ML-r2SCAN meta-GGA gives BaMg2In6Au6 in Immm, no. 71 a reflectance (450 nm) of 67 %.
ML-r2SCAN meta-GGA predicts that Pt3In2Sb in Cmcm, no. 63 has a reflectance (450 nm) of 49 %.
ML-r2SCAN meta-GGA gives YGe3B2 in Pmmm, no. 47 a reflectance (450 nm) of 46 %.
ML-r2SCAN meta-GGA gives Sc4Sb2AlS in P2/m, no. 10 a reflectance (450 nm) of 41 %.
ML-r2SCAN meta-GGA predicts that RhPtSn2 in Pmc21 has a reflectance (450 nm) of 49 %.
ML-r²SCAN+rVV10 predicts that Sr3La2Pt4Zn2 in I4/m, no. 87 has a reflectance (450 nm) of 39 %.
ML-r²SCAN+rVV10 gives BiCdN in C2/m, no. 12 a reflectance (450 nm) of 40 %.
ML-r2SCAN meta-GGA gives La2Ni3W in Fmmm a reflectance (450 nm) of 55 %.
ML-r2SCAN meta-GGA predicts that BaMg3AlCu2 in Cmmm, no. 65 has a reflectance (450 nm) of 65 %.
ML-r2SCAN meta-GGA predicts that Y3IrAg2 in Cmmm, no. 65 has a reflectance (450 nm) of 35 %.
ML-r2SCAN meta-GGA predicts that Sr2Pd4GeAs3 in P-4m2, no. 115 has a reflectance (450 nm) of 29 %.
ML-r2SCAN meta-GGA gives Ca2Rh4Si3Sb in P-4m2 a reflectance (450 nm) of 46 %.